Q: What does ML-DFT (r2SCAN) give for sodium indium arsenide (Na₃InAs₂) in Ibam?
A: The me* (DOS) is 0.125 m₀.

Q: What does ML-DFT (r2SCAN) give for lutetium hafnium oxide (Lu₂HfO₅) in Pnma?
A: The me* (DOS) is 0.59 m₀.

Task: estimate the ML-DFT (r2SCAN) result for ZrSn(TeO4)2 in C2/m.
Answer: me* (DOS) 1.27 m₀

Q: What does ML-r2SCAN+rVV10 give for C₁₄H₁₈Br₂Sc₂ in P1?
A: The me* (DOS) is 8.6 m₀.

Q: What does ML-DFT (r2SCAN) give for Ca4 O12 Re1 Sc1 Te1 in R3m?
A: The me* (DOS) is 5.5 m₀.

Q: What does ML-r2SCAN+rVV10 give for As1 S6 Y3 in Cmc2₁?
A: The me* (DOS) is 2.19 m₀.

Task: estimate the ML-DFT (r2SCAN) result for In1 Na1 P2 Se6 in Fdd2.
Answer: me* (DOS) 0.56 m₀

Q: What does ML-DFT (r2SCAN) give for aluminum gallium sulfide (Al₅GaS₆) in P2₁/m?
A: The me* (DOS) is 1.31 m₀.

Task: estimate the ML-DFT (r2SCAN) result for Ba2 Li1 N5 S3 Sr8 in P4/mmm.
Answer: me* (DOS) 0.61 m₀

Task: estimate the ML-r2SCAN+rVV10 result for C6H4Ag2N4 in P21/c.
Answer: me* (DOS) 2.36 m₀

Task: estimate the ML-r2SCAN+U result for manganese iron aluminum oxide (MnFeAlO₄) in Cmcm.
Answer: me* (DOS) 7.3 m₀

Task: estimate the ML-r2SCAN+rVV10 result for rubidium iron arsenide (Rb₂FeAs₂) in Cmcm.
Answer: me* (DOS) 3.2 m₀

Task: estimate the ML-r2SCAN+U+rVV10 result for NiGaCrO4 in Pmn21.
Answer: me* (DOS) 3.4 m₀

Q: What does ML-DFT (r2SCAN) give for calcium indium oxide (Ca₂In₂O₅) in Ima2?
A: The me* (DOS) is 0.33 m₀.

Q: What does ML-DFT (r2SCAN) give for KMgPO₄·H₂O in Pc?
A: The me* (DOS) is 0.50 m₀.

Task: estimate the ML-r2SCAN+U result for H1 O8 Sc1 Se3 in P2₁/c.
Answer: me* (DOS) 5.3 m₀

Q: What does ML-r2SCAN+U give for Cr1 Ni1 O8 Se2 in P4₃?
A: The me* (DOS) is 6.3 m₀.

Task: estimate the ML-r2SCAN+U result for LaBiFe6(BO3)8 in P2.
Answer: me* (DOS) 23.0 m₀

Task: estimate the ML-DFT (r2SCAN) result for Mo3 O36 S5 Se12 in Pm.
Answer: me* (DOS) 8.1 m₀

Q: What does ML-r2SCAN+U give for lithium titanium oxide (Li₇Ti₅O₁₂) in P1?
A: The me* (DOS) is 5.2 m₀.

Task: estimate the ML-r2SCAN+U result for As7 Mg1 O46 Sr17 V7 in C2/m.
Answer: me* (DOS) 5.8 m₀

Q: What does ML-r2SCAN+U give for strontium zinc molybdenum oxide (Sr₂ZnMoO₆) in P1?
A: The me* (DOS) is 3.9 m₀.

Q: What does ML-r2SCAN+rVV10 give for Sr13Ca2Bi2Te12 in Fddd?
A: The me* (DOS) is 0.67 m₀.

Task: estimate the ML-r2SCAN+rVV10 result for strontium beryllium antimonide (Sr₂BeSb₂) in Pnma.
Answer: me* (DOS) 1.02 m₀

Q: What does ML-r2SCAN+rVV10 give for C₈H₁₉ClGaAs in P1̄?
A: The me* (DOS) is 1.67 m₀.

Task: estimate the ML-DFT (r2SCAN) result for Rb3NaZn2Cl8 in P-3m1.
Answer: me* (DOS) 0.45 m₀

Q: What does ML-DFT (r2SCAN) give for Ba1 Cu2 O12 Te4 Zn1 in P2₁?
A: The me* (DOS) is 11.5 m₀.

Task: estimate the ML-DFT (r2SCAN) result for Se6 Si2 Zn3 in P3̄1c.
Answer: me* (DOS) 0.266 m₀

Task: estimate the ML-r2SCAN+rVV10 result for B3S3Cl3 in P21/c.
Answer: me* (DOS) 3.3 m₀

Q: What does ML-DFT (r2SCAN) give for ordered CsRb₀.₅Na₀.₅F₃ in C2/m?
A: The me* (DOS) is 12.0 m₀.

Task: estimate the ML-r2SCAN+rVV10 result for rubidium lithium protactinium sulfide (Rb₂LiPaS₄) in P2/m.
Answer: me* (DOS) 12.2 m₀

Q: What does ML-DFT (r2SCAN) give for lithium calcium hafnium sulfide (Li₂CaHfS₄) in P2/m?
A: The me* (DOS) is 0.76 m₀.